compound, space group, system, theory, remark, result
cubic Sr2IrTaO6 (strontium iridium tantalum oxide), Fm-3m, absolute temperature 300 K, ML-r²SCAN, -, isotopically pure lattice thermal conductivity 7 W/(m K)
Pm-3m TiRe(111) on P-3m1 Ta2C(01-11), -, -, ML-r²SCAN+rVV10, this method failed a lab check, work of separation 5.2 J/m²
monoclinic Sn6Mg3TeO18, P2_1/m, "Mg vacancy diffusion, ion charge: 2, path: the easiest", ML-r²SCAN on a learned potential's paths, -, migration barrier 2.5 eV
Pt2NiGe, P4/mmm, -, ML-r²SCAN, -, plasma frequency 2.2 eV